Surrogate-model predictions

Formula, Space group, System, Method, Migration barrier [eV]
cubic Y2O3, "Ia-3, cubic", "migration of the B interstitial, bixbyite, 1- charge state", ML-HSE06 hybrid DFT, 1.65
ZnTe, F-43m, "Mo migration by the interstitial mechanism, zinc-blende, charge 0", ML-predicted r2SCAN meta-GGA, 0.97
GaP, F-43m, "Zr migration by the interstitial mechanism, zinc-blende, charge 0", ML-HSE06 hybrid DFT, 1.62
ZnS, F-43m, "Zr migration by the vacancy mechanism, zinc-blende, on Zn's site, paired with a vacancy of Zn, charge 0", surrogate HSE06 hybrid DFT, 1.59
GaN, P63mc, "W migration by the vacancy mechanism, wurtzite, on Ga's site, paired with a vacancy of Ga, charge -3", ML-r2SCAN meta-GGA, 2.53
ZnSe, -, "vacancy-mediated Fe diffusion on the Zn sublattice, 3- charge state", ML-r2SCAN meta-GGA, 1.39
AlAs, -, "vacancy-mediated Br diffusion on the As sublattice, 3+ charge state", ML-predicted HSE06 hybrid DFT, 2.53
tetragonal TiO2, "P42/mnm, tetragonal", "migration of the P interstitial, rutile, 1- charge state", estimated r2SCAN meta-GGA, 1.22
tetragonal SnO2, "P42/mnm, tetragonal", "migration of the Sr interstitial, rutile, 2+ charge state", ML-HSE06 hybrid DFT, 0.68
Y3Al5O12, Ia-3d, "As migration by the interstitial mechanism, garnet, charge +1", ML-HSE06 hybrid DFT, 0.82
monoclinic Al2O3, "C2/m, monoclinic", "vacancy-mediated P diffusion on the O sublattice, θ-phase, 1+ charge state", estimated HSE06 hybrid DFT, 2.8
rhombohedral TaLiO3, "R3c, rhombohedral", "migration of the Pd interstitial, rhombohedral, 2+ charge state", estimated r2SCAN meta-GGA, 1.84